Surrogate-model predictions

With ML-estimated HSE06, we obtain for the Ca_Si-Sr_Si complex in beta-Si3N4 (P63/m) a binding energy for Ca_Si(-1) + Sr_Si(0) → Ca_Si–Sr_Si(-1) of 1.49 eV.
Calculations on substitutional Mg on the In sublattice paired with substitutional Y on the In sublattice in zinc-blende InP with ML-estimated HSE06 yield a binding energy (positive if they attract) (Fermi level at the valence band's top) of 0 eV.
With surrogate HSE06, we obtain for F on C's site next to Zn on C's site in 4H-SiC a complex binding energy for total charge +2 of 2.32 eV.
Calculations on the N_i defect and a single Zn atom replacing Si side by side in diamond cubic Si (Fd-3m) with ML-estimated HSE06 yield a neutral complex dissociation energy of 1.73 eV.